Formula; Symmetry; System; Theory; Remark; (0/1+) defect level above the top of the valence band [eV]
BaHgO2; Pmc2_1, #26; oxygen on the mercury site; ML-r2SCAN+rVV10 with HSE06 band edges; further charges may be stable; 0.8
Si3N4; Fd-3m; N on Si's site; ML-hybrid DFT (HSE06); further charges may be stable; 1.8
hafnium disulphide (HfS2); R-3m, #166; titanium substitutional on hafnium; ML-r2SCAN+rVV10 with HSE06 band edges; further charges may be stable; 0.0
Pd3As2Se8; P-3m1; Ti on Pd's site; ML-DD-RSH-CAM; further charges may be stable; 1.3
Na2Sn3P3; C2/m, #12; phosphorus monovacancy; ML-hybrid DFT (HSE06); further charges may be stable; 0.5
MoSeS; P-6m2; interstitial H; ML-r2SCAN+rVV10 with HSE06 band edges; further charges may be stable; 0.9
HfSO3; C2/m, #12; oxygen monovacancy; ML-DD-RSH-CAM; further charges may be stable; 2.3
MgB9N; R-3m, #166; carbon substitutional on nitrogen; ML-r2SCAN with HSE06 band edges; further charges may be stable; 0.3
cadmium carbodiimide (CdCN2); I-4m2, #119; scandium substitutional on cadmium; ML-hybrid DFT (HSE06); further charges may be stable; 3.0
Cs4Li2AsPO8; Cmc2_1, #36; hydrogen in an interstitial position; ML-r2SCAN with HSE06 band edges; further charges may be stable; 3.6
Zn3Hg4Te5S2; P2_12_12, #18; native tellurium interstitial; ML-hybrid DFT (HSE06); further charges may be stable; 0.3
BeSiSbP; Cc, #9; phosphorus monovacancy; ML-r2SCAN+rVV10 with HSE06 band edges; further charges may be stable; 0.6
InTaO4; P2/c; W on Ta's site; ML-hybrid DFT (HSE06); further charges may be stable; 3.9
BaAgTeF; P4/nmm, #129; nitrogen substitutional on tellurium; ML-hybrid DFT (HSE06); further charges may be stable; 0.2
SrBi2Ta2O9; Cmc21; Cl on O's site; ML-r2SCAN with HSE06 band edges; further charges may be stable; 3.9
Cs5Mo4AsO16; P1, #1; oxygen monovacancy; ML-DD-RSH-CAM; further charges may be stable; 5.0
Ca5Ga2Sb6; Pbam, #55; tellurium substitutional on antimony; ML-r2SCAN+rVV10 with HSE06 band edges; further charges may be stable; 0.4
Sc3GaO6; R-3; Zr on Sc's site; ML-r2SCAN with HSE06 band edges; further charges may be stable; 5.5
Cd4Se3S; Pmn2_1, #31; yttrium substitutional on cadmium; ML-hybrid DFT (HSE06); further charges may be stable; 1.7
cubic zinc dioxide; -; chlorine substitutional on oxygen; ML-r2SCAN with HSE06 band edges; further charges may be stable; 1.0
Ag2CdGeTe3Se; Cm, #8; iodine substitutional on tellurium; ML-hybrid DFT (HSE06); further charges may be stable; 0.6
Hf14ZrS24O7; C2/m; S vacancy; ML-hybrid DFT (HSE06); further charges may be stable; 1.7
YV3O9; Pnma, #62; vanadium on the yttrium site; ML-hybrid DFT (HSE06); further charges may be stable; 2.2
tantalum(V) oxide (Ta2O5); C2/c, #15; fluorine substitutional on oxygen; ML-DD-RSH-CAM; further charges may be stable; 5.1
Ca4SeS3; Pm-3m, #221; calcium monovacancy; ML-hybrid DFT (HSE06); further charges may be stable; 0.2
NaSi2N3; Cmc21; Si on Na's site; ML-r2SCAN with HSE06 band edges; further charges may be stable; 3.4
Ba2Ge; Pnma, #62; gadolinium substitutional on barium; ML-hybrid DFT (HSE06); "further charges may be stable; 4f levels left out"; 0.3
Be3AlN3; P63/mmc; Ir on Al's site; ML-DD-RSH-CAM; further charges may be stable; 2.5
K3OsNb2O9; P-3m1, #164; niobium monovacancy; ML-hybrid DFT (HSE06); further charges may be stable; 0.5
bismuth trioxide (Bi2O3); Pccn, #56; samarium substitutional on bismuth; ML-r2SCAN with HSE06 band edges; "further charges may be stable; 4f levels left out"; 0.6
SrGa2P2; P2/m; O on P's site; ML-hybrid DFT (HSE06); further charges may be stable; 0.4
K3RbO2; Ibam; Ca on K's site; ML-r2SCAN with HSE06 band edges; further charges may be stable; 2.7